Estimated by a model fitted to DFT

surrogate HSE06 predicts that Be replacing a Cd atom paired with a Cl atom at an interstitial site in cubic CdTe (remark: shallow levels aren't counted) has a (+1/-1) level measured from the valence band maximum of 0.62 eV.

ML-predicted HSE06 predicts that the Be_Zr-Sb_Zr complex in monoclinic ZrO2 has a pair binding energy for a Fermi level at mid-gap of 0.69 eV.

ML-predicted HSE06 predicts that substitutional beryllium on the scandium sublattice next to nitrogen on the oxygen site in bixbyite Sc2O3 has a fixed-charge binding energy for Be_Sc(-1) + N_O(+2) → Be_Sc–N_O(+1) of 1.92 eV.

estimated HSE06 gives a complex of substitutional Cd on the Hf sublattice and a Cr interstitial in polar orthorhombic HfO2 a pair binding energy at total charge -3 of 0.14 eV.

ML-estimated HSE06 predicts that interstitial Be and an interstitial H atom side by side in h-BN (remark: shallow levels aren't counted) has a E_C − ε(+1/-1) of 0.56 eV.

ML-estimated HSE06 gives O on N's site next to Zr on Si's site in β-Si3N4 a binding energy in the neutral charge state of 1.13 eV.

estimated HSE06 gives Mg on the Si site beside Fe substituting for Si in 3C-SiC (remark: shallow levels aren't counted) a (0/-1) level measured from the valence band maximum of 0.71 eV.

ML-HSE06 predicts that a nearest-neighbor pair of a V_Si vacancy and Sc replacing a Si atom in silicon has a binding energy at E_F = mid-gap of 2.26 eV.

ML-predicted HSE06 gives an I atom occupying an O site beside an As atom occupying a Hf site in Hf0.5Zr0.5O2 in hafnia's polar orthorhombic form, with Hf and Zr in alternate (001) planes a binding energy (positive if they attract) (As_Hf(-3) + I_O(+1) → As_Hf–I_O(-2)) of 1.83 eV.

surrogate HSE06 predicts that La at an In site next to Zn substituting for Ga in InGaZnO4 (P2/m) (an ordered alloy) has a E_B (neutral) of 0.11 eV.

ML-predicted HSE06 predicts that the Ca_La substitutional defect adjacent to the H interstitial in A-type La2O3 has a binding energy for Ca_La(-1) + H_i(+1) → Ca_La–H_i(0) of 0.39 eV.

estimated HSE06 gives Mn at an interstitial site adjacent to substitutional Cl on the Ge site in diamond-cubic Ge (Fd-3m) a complex binding energy for total charge +1 of 1.61 eV.